* tetragonal Ba12Mg16CuPt3 (space group P4/mmm): ML-r2SCAN (remark: probably metallic, and in good metals electrons carry most of the heat) glass limit of κ_lat 0.33 W/mK
* V6MgSn (space group Pm-3): ML-r2SCAN (remark: probably metallic, and in good metals electrons carry most of the heat) glass limit of κ_lat 1.1 W/mK
* rhombohedral CdI2 (space group R-3m): ML-r2SCAN+rVV10 glass limit of κ_lat 0.25 W/mK
* orthorhombic Ba3Au (space group Pnma): ML-r2SCAN (remark: probably metallic, and in good metals electrons carry most of the heat) glass limit of κ_lat 0.20 W/mK
* MgTaCoRu (space group F-43m): ML-r2SCAN (remark: probably metallic, and in good metals electrons carry most of the heat) glass limit of κ_lat 1.1 W/mK
* tetragonal Al10Zn6CuHg (space group I4/m): ML-r2SCAN (remark: probably metallic, and in good metals electrons carry most of the heat) glass limit of κ_lat 0.8 W/mK
* rhombohedral Sr2CuZn (space group R3m): ML-r2SCAN (remark: probably metallic, and in good metals electrons carry most of the heat) glass limit of κ_lat 0.33 W/mK
* Sr3Sc11As10 (space group R-3m): ML-r2SCAN (remark: probably metallic, and in good metals electrons carry most of the heat) glass limit of κ_lat 0.72 W/mK
* orthorhombic Ba3CaIn2MoO11 (space group Immm): ML-r2SCAN glass limit of κ_lat 1.2 W/mK
* monoclinic La6P2AsSe3 (space group C2/m): ML-r2SCAN+rVV10 (remark: probably metallic, and in good metals electrons carry most of the heat) glass limit of κ_lat 0.61 W/mK
* orthorhombic Y3AlCl (space group Cmcm): ML-r2SCAN (remark: probably metallic, and in good metals electrons carry most of the heat) glass limit of κ_lat 0.68 W/mK
* monoclinic C14H12CuV4O4 (space group C2/c): ML-r2SCAN+rVV10 glass limit of κ_lat 1.3 W/mK
* tetragonal LaIr2GaSn (space group P4/nmm): ML-r2SCAN (remark: probably metallic, and in good metals electrons carry most of the heat) glass limit of κ_lat 0.53 W/mK
* orthorhombic Rh2InSn3 (space group Fmm2): ML-r2SCAN (remark: probably metallic, and in good metals electrons carry most of the heat) glass limit of κ_lat 0.67 W/mK
* trigonal CeMgInSn2 (space group P3m1): ML-r2SCAN (remark: probably metallic, and in good metals electrons carry most of the heat) glass limit of κ_lat 0.48 W/mK
* monoclinic Si4Ge2O9F6 (space group P2_1): ML-r2SCAN glass limit of κ_lat 1.2 W/mK